Estimated by a model fitted to DFT

{"formula": "SiC", "case": "+2 state of Mg_C–V_C pair, 4H", "xc": "estimated r2SCAN", "kinetic barrier to long-range diffusion [eV]": 4.74}
{"formula": "zinc-blende GaAs", "case": "vacancy-mediated Fe_Ga (V_Ga partner), q = -3", "xc": "estimated r2SCAN", "migration barrier [eV]": 1.97}